Surrogate-model predictions (not simulated directly):

## Ca$_{8}$Sb$_{2}$Te$_{5}$ (P2$_{1}$/c, no. 14), $\mathrm{V_{Te}}^{0}$ defect, Te-rich
ML-DFT (r2SCAN) results
formation energy: 4.41 eV